Predictions of a model fitted to DFT (not first-principles results):

Task: estimate the ML-r2SCAN+rVV10 result for Cs2NbSCl5 in I4mm.
Answer: average electron effective mass 2.4 m₀

Task: estimate the ML-r2SCAN+rVV10 result for orthorhombic Tl3SbS4 in Pnma, #62.
Answer: average electron effective mass 0.7 m₀